Task: estimate the ML-DFT (r2SCAN) result for Zr/Ru site exchange in RuZr₃O₈ [Immm] (charge: 0).
Answer: site-exchange energy for two neighboring atoms 0.07 eV

Task: estimate the ML-DFT (r2SCAN) result for Fe and Zn on each other's sites in YAl7Zn2Fe2O16 [P3] (charge: 0).
Answer: site-exchange energy for two neighboring atoms -0.07 eV

Q: What does ML-DFT (r2SCAN) give for Si/Zr site exchange in zircon-type ZrSiO₄ (charge: 0)?
A: The site-exchange energy for two neighboring atoms is 7.99 eV.

Q: What does ML-DFT (r2SCAN) give for Ga/Sn site exchange in Ga₄SnO₈ [C2/m] (charge: 0)?
A: The site-exchange energy for two neighboring atoms is 0.39 eV.

Task: estimate the ML-DFT (r2SCAN) result for O and S on each other's sites in Y10Mo2S3O18 [P-4] (charge: 0).
Answer: site-exchange energy for two neighboring atoms 2.08 eV

Q: What does ML-r2SCAN+U give for Co and Mn on each other's sites in Y2CoMnSe6 [R-3] (charge: 0)?
A: The site-exchange energy for two neighboring atoms is 0.34 eV.

Task: estimate the ML-DFT (r2SCAN) result for Ca and Ge on each other's sites in CaGeP2 [I-42d] (charge: 0).
Answer: site-exchange energy for two neighboring atoms 2.76 eV

Task: estimate the ML-DFT (r2SCAN) result for Co/Fe site exchange in Mn₈Fe₃Co₃Si₉ [P4mm] (charge: 0).
Answer: site-exchange energy for two neighboring atoms -0.11 eV

Q: What does ML-r2SCAN+U give for Ta/Fe site exchange in FeTaO₄ [P2/c] (charge: 0)?
A: The site-exchange energy for two neighboring atoms is 0.76 eV.

Task: estimate the ML-r2SCAN+rVV10 result for As/Sb site exchange in Sr₅Sb₅As₂ [C2/m] (charge: 0).
Answer: site-exchange energy for two neighboring atoms -0.02 eV

Task: estimate the ML-DFT (r2SCAN) result for Ba/Zn site exchange in Ba₇TaZn₇GeAs₇F₁₄ [P3m1] (charge: 0).
Answer: site-exchange energy for two neighboring atoms 3.56 eV

Q: What does ML-DFT (r2SCAN) give for N/Mg site exchange in Mg₅N₂ [Ibam] (charge: 0)?
A: The site-exchange energy for two neighboring atoms is 5.01 eV.